Estimates from a network trained on simulations (not first-principles results):

Y<sub>2</sub>CuC<sub>2</sub>Si (Fmmm, no. 69) | ML-r²SCAN | highest plasma frequency: 3.76 eV
Al<sub>3</sub>TiPt<sub>4</sub> (P4/mmm, no. 123) | ML-r²SCAN | highest plasma frequency: 5.54 eV
ThSi (Cmcm) | ML-r²SCAN | highest plasma frequency: 3.81 eV
NbLiIn (P-62m) | ML-r²SCAN | highest plasma frequency: 3.25 eV